Surrogate-model predictions

Q: What does surrogate r2SCAN+rVV10 give for Hf$_{5}$Te$_{4}$(100) (I4/m) on MoSi$_{2}$(101) (I4/mmm)?
A: The work per unit area to separate the interface into two free surfaces is 1.44 J/m^2.

Task: estimate the surrogate r2SCAN+rVV10 result for Pt(111) (Fm$\bar{3}$m) on Cu$_{2}$GeTe$_{3}$(121) (Imm2).
Answer: work per unit area to separate the interface into two free surfaces 2.24 J/m^2

Q: What does surrogate r2SCAN+rVV10 give for Al$_{5}$C$_{3}$N(0001) (P6$_{3}$/mmc) on BaMg$_{2}$P$_{2}$(0001) (P$\bar{3}$m1)?
A: The work per unit area to separate the interface into two free surfaces is 0.71 J/m^2.

Task: estimate the surrogate r2SCAN+rVV10 result for Y$_{2}$C(10$\bar{1}$4) (R$\bar{3}$m) on BaPd(010) (Cmcm).
Answer: work per unit area to separate the interface into two free surfaces 0.93 J/m^2

Task: estimate the surrogate r2SCAN+rVV10 result for La(111) (Fm$\bar{3}$m) on LiNbO$_{2}$(0001) (P6$_{3}$/mmc) (remark: this method failed a lab check: work of separation).
Answer: work per unit area to separate the interface into two free surfaces 0.83 J/m^2

Q: What does surrogate r2SCAN+rVV10 give for Pb(001) on MgO(110) (rock salt structure) (remark: this method failed a lab check: a work of adhesion's change between two substrates)?
A: The reversible work per unit area to separate the interface into two free surfaces is 0.79 J/m^2.

Q: What does surrogate r2SCAN+rVV10 give for the rock salt-type NbN(110)–CuAu(101) interface (remark: this method has passed no lab check, and failed one on pairs that react)?
A: The reversible work per unit area to separate the interface into two free surfaces is 2.8 J/m^2.

Task: estimate the surrogate r2SCAN+rVV10 result for Ag$_{3}$Sn(001) (Pmmn) on MoTe$_{2}$(0001) (P6$_{3}$/mmc) (remark: this method failed a lab check: work of separation).
Answer: work per unit area to separate the interface into two free surfaces 0.55 J/m^2

Q: What does surrogate r2SCAN+rVV10 give for I4/mmm In(101) on Pmc21 ScAlN2(100) [wurtzite (11-20)] (remark: this method failed a lab check: work of separation)?
A: The work per unit area to separate the interface into two free surfaces is 1.22 J/m^2.

Q: What does surrogate r2SCAN+rVV10 give for TiC(100) (Fm$\bar{3}$m) on Hf$_{3}$AlN(010) (Cmcm)?
A: The work per unit area to separate the interface into two free surfaces is 3.74 J/m^2.

Q: What does surrogate r2SCAN+rVV10 give for Ti$_{5}$Se$_{4}$(110) (I4/m) on Hf$_{2}$S(10$\bar{1}$2) (P6$_{3}$/mmc)?
A: The work per unit area to separate the interface into two free surfaces is 2.29 J/m^2.

Task: estimate the surrogate r2SCAN+rVV10 result for P6/mmm LaGa2(0001) on Imm2 Cu2GeTe3(121).
Answer: work per unit area to separate the interface into two free surfaces 2.25 J/m^2